Machine-learning estimates, not calculations

P63/mmc Ta4AlC3(0001) on P42/n Zr3Ge(100) by ML-r2SCAN+rVV10 -> separation work 3.75 J/m^2